# Approximate values from a learned model for materials that may not exist (not simulated directly)

At the ML-r2SCAN+rVV10 with HSE06 band edges level, a BaHI(001)/cubic CdS(100) stack shows a conduction-band offset (film minus the substrate) of 1.53 eV. At the ML-r2SCAN+rVV10 with HSE06 band edges level, a HfGeO4(001)/AlInP2(001) [zincblende (100)] stack shows a conduction-band offset (film minus the substrate) of 0.02 eV. At the ML-r2SCAN+rVV10 with HSE06 band edges level, a zinc-blende BN(110)/YNiBi(110) stack, lattice match 2 shows a conduction-band offset (film minus the substrate) of 2.54 eV. At the ML-r2SCAN+rVV10 with HSE06 band edges level, a ZnCl2(010)/AlP(100) stack shows a conduction-band offset (film minus the substrate) of 1.15 eV. According to ML-r2SCAN+rVV10 with HSE06 band edges, a Bi12SiO20(100)/NbFeSb(110) stack has a conduction-band offset (film minus the substrate) of 0.06 eV. According to ML-r2SCAN+rVV10 with HSE06 band edges, a Lu2WO6(100)/MgO(100) stack has a conduction-band offset (film minus the substrate) of -2.69 eV. At the ML-r2SCAN+rVV10 with HSE06 band edges level, Pca21 ZrO2(100) on P-4m2 HgCdTe2(100) [zincblende (110)] shows a conduction-band offset (film minus the substrate) of 1.90 eV. At the ML-r2SCAN+rVV10 with HSE06 band edges level, a ZnGeN2(010)/WSe2(0001) stack shows a conduction-band offset (film minus the substrate) of 0.33 eV. According to ML-r2SCAN+rVV10 with HSE06 band edges, P21/c La2SiO5(100) on Fm-3m BaF2(111) has a conduction-band offset (film minus the substrate) of 0.02 eV. At the ML-r2SCAN+rVV10 with HSE06 band edges level, a Li2S(111)/K2SO4(100) stack shows a conduction-band offset (film minus the substrate) of -0.77 eV. According to ML-r2SCAN+rVV10 with HSE06 band edges, a XeF2(101)/SnO2(110) stack has a conduction-band offset (film minus the substrate) of 1.43 eV. At the ML-r2SCAN+rVV10 with HSE06 band edges level, a LiCl(100)/TiO2(110) [P4_2/mnm] stack shows a conduction-band offset (film minus the substrate) of 4.54 eV. According to ML-r2SCAN+rVV10 with HSE06 band edges, an AlSb(110)/AgIn5Se8(001) stack has a conduction-band offset (film minus the substrate) of 1.14 eV. According to ML-r2SCAN+rVV10 with HSE06 band edges, a RbHoO2(0001)/rhombohedral Ga2O3(01-12) stack (remark: 4f levels left out) has a conduction-band offset (film minus the substrate) of 4.13 eV. At the ML-r2SCAN+rVV10 with HSE06 band edges level, a RbLaSe2(0001)/ZnAl2Te4(100) stack shows a conduction-band offset (film minus the substrate) of 2.18 eV. According to ML-r2SCAN+rVV10 with HSE06 band edges, a cubic GeTe(110)/Ba2BiSbO6(10-11) stack has a conduction-band offset (film minus the substrate) of -0.97 eV. According to ML-r2SCAN+rVV10 with HSE06 band edges, an AlInN2(100) [wurtzite (11-20)]/InP(110) stack has a conduction-band offset (film minus the substrate) of 0.24 eV. At the ML-r2SCAN+rVV10 with HSE06 band edges level, I-42d ZnSnSb2(110) on R-3 Ba2BiSbO6(10-14), fit 2 shows a conduction-band offset (film minus the substrate) of -0.59 eV. At the ML-r2SCAN+rVV10 with HSE06 band edges level, a NaTmS2(0001)/Cu2CdSnS4(001) stack (remark: 4f levels left out) shows a conduction-band offset (film minus the substrate) of 1.97 eV. At the ML-r2SCAN+rVV10 with HSE06 band edges level, a BaAu2P4(001)/Sr2NI(11-20) stack, lattice match 2 shows a conduction-band offset (film minus the substrate) of -1.26 eV. At the ML-r2SCAN+rVV10 with HSE06 band edges level, a trigonal La2O3(01-11)/SnO2(110) stack, lattice match 2 shows a conduction-band offset (film minus the substrate) of 3.77 eV. At the ML-r2SCAN+rVV10 with HSE06 band edges level, a V2MoO8(010)/SrTe(100) stack shows a conduction-band offset (film minus the substrate) of -2.10 eV. At the ML-r2SCAN+rVV10 with HSE06 band edges level, a Ba3P2O8(0001)/hexagonal MoTe2(0001) stack, lattice match 2 shows a conduction-band offset (film minus the substrate) of 5.16 eV. According to ML-r2SCAN+rVV10 with HSE06 band edges, a CeO2(110)/SnO2(110) stack, lattice match 3 has a conduction-band offset (film minus the substrate) of 1.18 eV. At the ML-r2SCAN+rVV10 with HSE06 band edges level, a SrTiO3(100)/Mg2NF(001) stack shows a conduction-band offset (film minus the substrate) of -1.68 eV. At the ML-r2SCAN+rVV10 with HSE06 band edges level, Pnma LaYO3(001) on P42/mnm TiO2(110), fit 2 shows a conduction-band offset (film minus the substrate) of 2.87 eV. According to ML-r2SCAN+rVV10 with HSE06 band edges, P4/nmm Bi2OS2(001) on P63/mmc LaSeF(10-10) has a conduction-band offset (film minus the substrate) of -1.54 eV. At the ML-r2SCAN+rVV10 with HSE06 band edges level, a Cu2GeS3(010)/ZnSiAs2(110) stack shows a conduction-band offset (film minus the substrate) of -0.48 eV. At the ML-r2SCAN+rVV10 with HSE06 band edges level, a MgSe(100)/HoNiSb(110) stack (remark: 4f levels left out) shows a conduction-band offset (film minus the substrate) of 0.14 eV. At the ML-r2SCAN+rVV10 with HSE06 band edges level, P41212 SiO2(100) on Fm-3m Mg2Si(110) shows a conduction-band offset (film minus the substrate) of 2.39 eV. According to ML-r2SCAN+rVV10 with HSE06 band edges, Cmcm CaSO4(010) on I4/mmm Ba4As2O(001) has a conduction-band offset (film minus the substrate) of 1.89 eV. According to ML-r2SCAN+rVV10 with HSE06 band edges, a CsAuCl3(001)/SrSe(100) stack, lattice match 2 has a conduction-band offset (film minus the substrate) of -2.68 eV.